ML estimates for possibly hypothetical materials.

crystal  symmetry  case  method  remark  acceptor ionization energy (0/-) [eV]
Cu2MgSnTe4  I-42m  Sb incorporated on the Sn sublattice  ML-hybrid DFT (HSE06)  further charges may be stable  0.86
W2SeS3  Pm  vanadium incorporated on the W sublattice  ML-r2SCAN+rVV10 with HSE06 band edges  further charges may be stable  0.08
Cu2InAlTe4  I-4  Bi incorporated on the Al sublattice  ML-r2SCAN+rVV10 with HSE06 band edges  further charges may be stable  1.15
Ga7AlAs8  F-43m  S incorporated on the Ga sublattice  ML-hybrid DFT (HSE06)  further charges may be stable  0.84
Ga2PoS4  I4/m  Po-site vacancy  ML-hybrid DFT (HSE06)  further charges may be stable  0.55
anti-bixbyite Be3P2  -  Cu incorporated on the Be sublattice  ML-r2SCAN with HSE06 band edges  further charges may be stable  0.29
InTaO4  Pnc2  Ta self-interstitial  ML-hybrid DFT (HSE06)  further charges may be stable  4.65
ErOBr  P4/nmm  Br-site vacancy  ML-DD-RSH-CAM  further charges may be stable; 4f levels left out  5.74
CdZnTe2  Cm  Li incorporated on the Zn sublattice  ML-hybrid DFT (HSE06)  further charges may be stable  0.04
Ga8SbAs7  F-43m  C on As's site  ML-r2SCAN with HSE06 band edges  further charges may be stable  0.04
GaTi2TaO8  P2/c  Ta-site vacancy  ML-hybrid DFT (HSE06)  further charges may be stable  1.79
TlHCO2  Pnna  H-site vacancy  ML-hybrid DFT (HSE06)  further charges may be stable  3.19